Machine-learned estimates follow: all values approximate what the named method would give, and none is a calculation or measurement. Some random noise has been added.

When Cu at an interstitial site at the Pd/Si(111) interface (remark: an idealized interface) is treated with ML-r2SCAN, the dopant segregation energy (positive if the dopant prefers the semiconductor interior to every interface site) is -1.6 eV.
Question: For an extra Ni atom between lattice sites trapped by a vacancy whose nearest neighbours include one C in silicon, what is the trapping energy (energy released when the neutral cluster binds one more neutral interstitial) in ML-HSE06? Answer: 4.0 eV.
Applied to the Ti_i defect trapped by the dopant-decorated vacancy As2V in germanium, ML-HSE06 gives the sequential binding energy (energy with which the preformed neutral cluster holds one further neutral interstitial) as about 3.1 eV.
Next is In(101) deposited over 9.2 N atoms per square nanometre on Mo2C(111) (ζ-Fe2N structure) (remark: this method has passed no lab check, and failed one on pairs that react), where ML-r2SCAN+rVV10 puts the relaxed work of separation (cost per unit area of detaching the film, with the impurity on the more favourable face) at 1.7 J/m2.
The ML-r2SCAN data give the energy of segregation (dopant at the optimal interface site minus dopant in the semiconductor) for amorphous Ga2O3 on Si(001) with substitutional N at the interface (remark: an idealized interface; a learned potential made the glass) as -1.7 eV.
For the Sn(100)-on-TaC(001) (rock salt structure) interface carrying O at 3.7 atoms per nm² (remark: not checked against measurements), we find the ML-r2SCAN work of separation (relaxed separated slabs minus the joined interface, per unit area, with the impurity on its preferred side) to be 0.6 J/m2.
